Machine-learning estimates, not calculations

ZnTe, interstitial Ru atoms with charge +2, zinc-blende
functional: ML-r2SCAN
long-range migration barrier: 1.07 eV